According to ML-DFT-r2SCAN, Mg5NiSb3 in P6_3/mcm has a ħω_p of 2.65 eV.
At the ML-r²SCAN+rVV10 level, EuY2As2 in R-3m shows a ħω_p of 1.23 eV.